Calculated results with some random noise added

With approximate HSE06, we obtain for F on O's site next to interstitial H in cubic Sc2O3 (Ia-3) a trap level Et − Ev (-/2-) of 5.87 eV.